Surrogate-model predictions

{"formula": "monoclinic hafnium oxide", "case": "silver on the hafnium site next to barium on the hafnium site", "xc": "surrogate HSE06", "pair binding energy (Ag_Hf^- + Ba_Hf^0 ⇌ (Ag_Hf-Ba_Hf)^-, positive means attraction) [eV]": 1.59}
{"formula": "3C-silicon carbide", "case": "diffusion of interstitial fluorine, q = +1", "xc": "surrogate r2SCAN", "migration barrier [eV]": 2.33}
{"formula": "rutile tin dioxide", "sg": "P42/mnm", "case": "germanium on the tin site next to zinc on the tin site", "xc": "ML-predicted HSE06", "pair binding energy (neutral pair from neutral constituents, positive means attraction) [eV]": 0.4}
{"formula": "alpha-alumina", "sg": "R-3c", "case": "carbon on the oxygen site next to the lithium interstitial", "xc": "estimated HSE06", "remark": "shallow levels aren't counted", "(+/0) charge transition level below the CBM [eV]": 5.01}
{"formula": "zinc-blende boron nitride", "case": "diffusion of interstitial germanium, q = 0", "xc": "ML-r2SCAN", "migration barrier [eV]": 1.91}
{"formula": "Si (silicon)", "case": "diffusion of interstitial niobium, q = +1", "xc": "estimated r2SCAN", "migration barrier [eV]": 2.02}
{"formula": "β-Ga2O3", "sg": "C2/m", "case": "Mg on Ga's site next to Sc on Ga's site", "xc": "ML-predicted HSE06", "remark": "shallow levels aren't counted", "(0/-) charge transition level above the VBM [eV]": 0.81}
{"formula": "wurtzite ZnO", "sg": "P63mc", "case": "F on O's site next to Re on Zn's site", "xc": "ML-HSE06", "pair binding energy (p-type limit, E_F = E_v, positive means attraction) [eV]": -1.83}
{"formula": "rutile titanium dioxide", "case": "indium on the titanium site next to a titanium antisite on the oxygen site", "xc": "ML-predicted HSE06", "remark": "shallow levels aren't counted", "(+/0) charge transition level above the VBM [eV]": 2.84}
{"formula": "GaAs (gallium arsenide)", "case": "sulfur on the arsenic site next to the lithium interstitial", "xc": "ML-HSE06", "remark": "shallow levels aren't counted", "(2+/0) charge transition level below the CBM [eV]": 0.21}
{"formula": "AlN (aluminum nitride)", "case": "aluminum-vacancy-assisted migration of aluminum-site cadmium, q = -4", "xc": "estimated HSE06", "migration barrier [eV]": 2.41}
{"formula": "GaN (gallium nitride)", "case": "lithium on the gallium site next to the vanadium interstitial", "xc": "ML-estimated HSE06", "remark": "shallow levels aren't counted", "(2+/+) charge transition level above the VBM [eV]": 0.33}
{"formula": "2H-tungsten disulfide", "sg": "P63/mmc", "case": "chlorine on the sulfur site next to the cobalt interstitial", "xc": "ML-HSE06", "pair binding energy (Cl_S^0 + Co_i^+ ⇌ (Cl_S-Co_i)^+, positive means attraction) [eV]": 0.01}
{"formula": "alpha-quartz silica", "sg": "P3221", "case": "potassium interstitial next to the lithium interstitial", "xc": "estimated HSE06", "pair binding energy (K_i^- + Li_i^+ ⇌ (K_i-Li_i)^0, positive means attraction) [eV]": 2.09}
{"formula": "monoclinic zirconia", "case": "zirconium-vacancy-assisted migration of zirconium-site manganese, q = -1", "xc": "estimated r2SCAN", "migration barrier [eV]": 2.81}
{"formula": "diamond (carbon)", "case": "substitutional molybdenum next to substitutional tungsten", "xc": "estimated HSE06", "remark": "shallow levels aren't counted", "(0/-) charge transition level above the VBM [eV]": 4.4}